Rough figures, taken from calculations and perturbed at random.

Based on approximate r2SCAN, the impurity energy at the interface relative to the Ge interior for Zn in place of Ge or Si at the interface of Ge on Si(111) (1.95×10¹⁴ per cm²) is estimated at about 0.11 eV.
Checked the approximate HSE06 binding energy E_b (energy released on pairing) for neutral defects for Hf on In's site next to Li on Zn's site in InGaZnO4 (P2/m, an ordered alloy) and got about 2.77 eV.
Using approximate r2SCAN, we find that the highest TS energy among impurity hops for arsenic-vacancy-assisted migration of arsenic-site sulfur in GaAs (q = +2) (remark: The guest and the vacancy have formal charges of one sign, so they may repel, and be kept together only by the definition) is 1.76 eV.
We consider oxygen-vacancy-assisted migration of oxygen-site fluorine in wurtzite BeO (q = +1) (remark: At the highest saddle the closed shell isn't the lowest electronic state), for which the approximate HSE06 highest TS energy among impurity hops is 4.2 eV.
The binding energy E_b (energy released on pairing) for neutral defects obtained with approximate HSE06 for N on As's site next to N on As's site in zinc-blende GaAs (F-43m) is -0.2 eV.
We report the approximate PBE0 transition level ε(5+/3+) measured from the VBM for a complex of hafnium-site tin and interstitial nitrogen (Sn_Hf–N_i) in monoclinic HfO2 (remark: Sn_Hf–N_i(+5) may not be converged) as 0.52 eV.
